Estimates, from a fitted model

Columns: ML-estimated elastic constant C33 [GPa]; ML-estimated formation energy [eV/at.]; ML-estimated thermal conductivity k [W m⁻¹ K⁻¹]
B1 Ge4 N4 Tl1 79 -0.06 3.53
S0.9Se0.1 44 -0.02 1.69
Ti0.79Zr0.21O2 330 -3.37 3.08
Al1 Ba1 O2 150 -3.08 5.6
CrAl2 190 -0.16 13.1
Al8 Co4 Zr1 270 -0.51 18.9
Ir3 Na3 Sb1 Se10 54 -0.56 1.25
Zn0.98Cd0.02O (P63mc) 210 -1.79 23.4
CeTlS2 71 -1.70 1.17
Cr0.92Au0.08 270 0.11 8.0
Al2 C1 Gd1 Ni2 220 -0.56 18.5
P1 S3 Tl3 35 -0.39 0.451